# A fitted model's guesses for real and hypothetical materials (not simulated directly)

We ran ML-HSE06+SOC on AlAs/GaAs0.5P0.5 on AlP(110) (remark: this method failed a lab check) and found that its electron barrier from the first layer into the second is 0.57 eV.